Estimated by a model fitted to DFT

{"compound": "face-centered cubic Ac (100)/cubic NbC (100) interface", "method": "surrogate r2SCAN+rVV10", "separation work [J m⁻²]": 1.9}
{"compound": "MAX-phase Ti2GaN (10-11)/CsCl-type TbMg (111) interface", "method": "surrogate r2SCAN+rVV10", "separation work [J m⁻²]": 2.4}
{"compound": "orthorhombic CuSe2 (101)/cubic LaTe (100) interface", "method": "surrogate r2SCAN+rVV10", "separation work [J m⁻²]": 2.2}
{"compound": "Cmcm LaRh(010) on F-43m InP(100)", "method": "surrogate r2SCAN+rVV10", "remark": "this method failed a lab check: work of separation", "separation work [J m⁻²]": 2.8}
{"compound": "orthorhombic Ag3Sn (001)/trigonal Sm2O2Se (01-11) interface", "method": "surrogate r2SCAN+rVV10", "remark": "this method failed a lab check: work of separation", "separation work [J m⁻²]": 0.7}
{"compound": "W (110) on a Ta2C (01−12) substrate", "method": "surrogate r2SCAN+rVV10", "remark": "this method has passed no lab check, and failed one on pairs that react", "ideal work of separation (W_sep) [J m⁻²]": 4.3}
{"compound": "cubic Rb2Te (110)/cubic InAs (100) interface", "method": "surrogate r2SCAN+rVV10", "separation work [J m⁻²]": 0.5}
{"compound": "cubic LaPd3 (111)/face-centered cubic Al (100) interface", "method": "surrogate r2SCAN+rVV10", "separation work [J m⁻²]": 2.6}